Machine-learning estimates for materials that may not exist:

We ran ML-r2SCAN+U on triclinic Fr4NiCr3O12 (P-1) and found that its electron effective mass along the c axis is 16.9 m0.
We ran ML-r2SCAN+rVV10 on the Sb(0001)–B-terminated Mo2B(001) (CuAl2 structure) interface and found that its vertical distance across the interface is 1.85 Å.
When monoclinic CLaPdSi2 (C2/m) is calculated with ML-DFT-r2SCAN, the Pugh's ratio B/G is 1.97.
When trigonal Fr3YV2O8 (P-3m1) is calculated with ML-r2SCAN shifted to the HSE06 gap, the index of refraction at 589 nm is 1.93.